Approximate values: calculated results with some random noise added.

Approximate HSE06 | indium at the gallium position complexed with lithium at an interstitial site in β-gallium oxide (C2/m) | binding energy (positive if they attract) (between neutral defects) | 0.39 eV
Turning to silver at the cadmium position complexed with phosphorus at the tellurium position in cadmium telluride (remark: the host may rearrange around Ag_Cd–P_Te(0)), the approximate HSE06 binding energy (positive if they attract) (between neutral defects) amounts to about 1.02 eV.
What does approximate HSE06 give for the binding energy (positive if they attract) (between neutral defects) of Ti on Mo's site next to a vacancy of S in 2H-MoS2 (P63/mmc)? about 0.4 eV.
As for B on Si's site next to C on Si's site in α-quartz SiO2 (P3221), the binding energy (positive if they attract) (between neutral defects) with approximate HSE06 comes out at 0.9 eV.
When Sc on Hf's site next to Sc on Hf's site in monoclinic HfO2 (P21/c) is treated with approximate HSE06, the binding energy (positive if they attract) (between neutral defects) is 1.40 eV.
Evaluating the binding energy (positive if they attract) (between neutral defects) for hydrogen at an interstitial site complexed with a nitrogen self-interstitial in aluminum nitride with approximate HSE06 gives 3.49 eV.
[approximate HSE06] The binding energy (positive if they attract) (between neutral defects) for a zinc monovacancy complexed with hydrogen at an interstitial site in zinc telluride is 2.34 eV.
Approximate HSE06 | Ga on Mg's site next to Ga on Mg's site in MgO (Fm-3m) | binding energy (positive if they attract) (between neutral defects) | about 0.83 eV
